Surrogate-model predictions

A Nb-for-Al substitution neighboring a Hf-for-Al substitution in θ-aluminium oxide (space group C2/m, monoclinic) was studied in surrogate HSE (remark: shallow levels aren't counted), where its (2+/+) defect level above the top of the valence band equals 3.6 eV.